Learned estimates of DFT results for materials that may not exist

* BaNi2Nb2O8 (I41/acd), at 300 K: ML-r2SCAN+U isochoric heat capacity per unit volume 2.52 MJ/(m³ K)
* Cs$_3$PaF$_8$ (I4/mmm): ML-r2SCAN+SOC r2SCAN band gap with spin-orbit coupling 4.73 eV
* barium nickel vanadate (BaNi$_2$V$_2$O$_8$) (I4$_1$/acd), at 300 K: ML-r2SCAN+U heat-capacity-weighted anharmonic linewidth-to-frequency ratio in percent 1.96
* ZnSnICl$_3$ (C222): ML-r2SCAN+rVV10 11 component of the elastic stiffness tensor in Voigt notation 26 GPa
* C$_9$H$_{12}$MgN$_2$O$_7$ (P-1): ML-HSE06 estimated minimum direct band gap 4.65 eV
* CaIn$_2$ThCl$_8$ (Pmmm): ML-r2SCAN+SOC spin-orbit-induced spin splitting in the valence band 0.00 meV
* Fr$_3$MnAs$_3$Br$_{11}$ (P-31m), at 300 K: ML-r2SCAN+U+rVV10 percentage of κ$_{lat}$ carried by phonon coherences 34.1
* Na2SiSe3 (C2/m): ML-r2SCAN and r2SCAN+rVV10 optical refractive index 2.08
* CaGe$_5$Au$_4$ (P4/mmm): ML-r2SCAN V/N 20.5 Å³ per atom
* ordered CaGa$_{0.2}$Al$_{0.8}$Si (P-6m2): ML-r2SCAN abs. cross section per particle volume (small sphere in water, 400–700 nm) 12.4 μm²/μm³
* Sr$_3$AgIr$_2$ (Cmmm): ML-r2SCAN root-mean-square Fermi velocity 5.54 ×10⁵ m/s
* FrCsRaTaNbO7 (P1): ML-r2SCAN+rVV10 crystal density 7.34 g/cc
* Li$_3$PO$_4$ (110) on top of MgSiN$_2$ (120), coincidence cell 2: ML-r2SCAN+rVV10 with HSE06 band edges E$_c$(Li$_3$PO$_4$) - E$_c$(MgSiN$_2$) -0.03 eV
* Cr16Sn7BiW8 (P3m1): ML-r2SCAN vibrational free energy at 100 K 28.1 meV/atom
* K$_2$ScF$_5$ (C2/c): ML-r2SCAN shifted to the HSE06 gap 589 nm absorption coefficient due to k-conserving transitions 0.0 per μm
* W (110) in contact with Sr-terminated SrHfO$_3$ (101) (orthorhombic perovskite type): ML-r2SCAN+rVV10 (remark: this method failed a lab check) contact angle 133 degrees